B$_{11}$H$_{14}$ClNOS (P2$_1$) by ML-r2SCAN+rVV10 → conduction-band effective mass 6.8 m0
Tl3BrCl2 (Immm) by ML-r2SCAN+rVV10 → conduction-band effective mass 0.37 m0
FrK$_2$Cu$_3$P$_2$ (R-3m) by ML-r2SCAN+rVV10 → conduction-band effective mass 0.34 m0
Ce$_3$O$_3$N$_2$ (Cm) by ML-DFT (r2SCAN) → conduction-band effective mass 28 m0
Se$_9$H$_{12}$N$_2$F$_7$S (P-1) by ML-r2SCAN+rVV10 → conduction-band effective mass 1.97 m0
CaCuNbS$_4$ (P2$_1$/m) by ML-r2SCAN+rVV10 → conduction-band effective mass 1.42 m0
Te5H10Bi2O7P2 (P-1) by ML-r2SCAN+rVV10 → conduction-band effective mass 0.87 m0
ordered Mn$_3$Mo$_{0.875}$W$_{0.125}$O$_6$ (R-3) by ML-DFT (r2SCAN) → conduction-band effective mass 7.0 m0
MnPdBr$_3$F$_3$ (C2/c) by ML-r2SCAN+U → conduction-band effective mass 0.99 m0
K$_4$Zn$_3$Ge$_2$H$_{14}$ (Pnma) by ML-DFT (r2SCAN) → conduction-band effective mass 1.02 m0
K$_5$IrO$_4$ (P-3) by ML-DFT (r2SCAN) → conduction-band effective mass 15.8 m0
Na2LaO(PO4) (Pna21) by ML-DFT (r2SCAN) → conduction-band effective mass 0.62 m0